Surrogate-model predictions

crystal	space group	system	theory	remark	result
monoclinic Ga2O3	-	Sc_Ga substitutional defect directly beside a single Zn atom replacing Ga	ML-HSE06	shallow levels aren't counted	energy of the 0/-1 transition below the conduction band bottom 3.2 eV
sinoite (Si2N2O)	-	C_N substitutional defect next to Sn occupying one Si site	estimated HSE06	shallow levels aren't counted	transition level below conduction band (+1/0) 6.22 eV
HfZrO4	Pc	Li_Zr-F_i complex, an ordered alloy	estimated HSE06	shallow levels aren't counted	energy of the 0/-1 transition below the conduction band bottom 4.34 eV
HfO2	Pca21	interstitial vanadium (V, which isn't a vacancy) next to interstitial vanadium (V, which isn't a vacancy)	ML-HSE06 hybrid DFT	shallow levels aren't counted	(6+/4+) defect level below the bottom of the conduction band 3.92 eV
β-Si3N4	-	Sc_Si-O_i pair	ML-estimated HSE06	shallow levels aren't counted	0/-1 level below the conduction band minimum 4.91 eV
α-quartz SiO2	-	Cd on Si's site next to Sb on Si's site	ML-estimated HSE06	shallow levels aren't counted	transition level below conduction band (0/-1) 5.68 eV
2H-WSe2	P63/mmc	Re at a W site beside substitutional Re on the W sublattice	ML-estimated HSE06	shallow levels aren't counted	distance of the +1/0 level below the conduction band 0.71 eV
Ge-I	-	chromium interstitial next to an extra, interstitial hydrogen atom	ML-HSE06	shallow levels aren't counted	+1/0 transition level relative to the CBM (downward) 0.32 eV
zinc-blende ZnS	-	complex of a F atom occupying a S site and a vacant S site	ML-predicted HSE06	shallow levels aren't counted	E_C − ε(+1/-1) 0.77 eV
theta-Al2O3	C2/m	S occupying one O site and the Be-on-Al substitution side by side	ML-predicted HSE06	shallow levels aren't counted	+4/+3 level below the conduction band minimum 6.09 eV
rutile GeO2	-	O at an interstitial site with one Cu atom in an interstitial position as its nearest neighbour	ML-HSE06	shallow levels aren't counted	+2/+1 transition level relative to the CBM (downward) 2.03 eV
wurtzite AlN	-	calcium at an aluminum site next to substitutional scandium on the aluminum sublattice	ML-HSE06	shallow levels aren't counted	E_C − ε(+1/0) 5.09 eV